Output of a DFT surrogate (not simulated directly):

We ran ML-DFT-r2SCAN on indium aluminum arsenide (InAl2As3) [#115] and found that its binding energy of the electron polaron is 5 meV. We ran ML-DFT-r2SCAN on thallium indium aluminum phosphide (Tl2InAlP4) [#82] and found that its binding energy of the electron polaron is 3 meV. We ran ML-DFT-r2SCAN on STAS (Sr3Al3TaSi2O14) and found that its binding energy of the electron polaron is 349 meV. When Ba3SeS2 [#164] is calculated with ML-r2SCAN+rVV10 and r2SCAN, the binding energy of the electron polaron is 61 meV. When Ca3SiO [Pnma] is calculated with ML-r2SCAN+rVV10 and r2SCAN, the binding energy of the electron polaron is 12 meV. When NaSbSe3 [#137] is calculated with ML-DFT-r2SCAN, the binding energy of the electron polaron is 25 meV. When C28H22N4O2 [#2] is calculated with ML-DFT-r2SCAN, the binding energy of the electron polaron is 107 meV. We ran ML-r2SCAN+rVV10 and r2SCAN on potassium lithium thorium selenide (KLiThSe3) [#63] and found that its binding energy of the electron polaron is 67 meV. When Be2Ge2Sb3P [C2] is calculated with ML-DFT-r2SCAN, the binding energy of the electron polaron is 0 meV. When BaBe2As2 [I4/mcm] is calculated with ML-r2SCAN+rVV10 and r2SCAN, the binding energy of the electron polaron is 21 meV. We ran ML-DFT-r2SCAN on BaSr(SeO4)2 [R-3] and found that its binding energy of the electron polaron is 141 meV. When ZnGa2SeS3 [#82] is calculated with ML-DFT-r2SCAN, the binding energy of the electron polaron is 21 meV.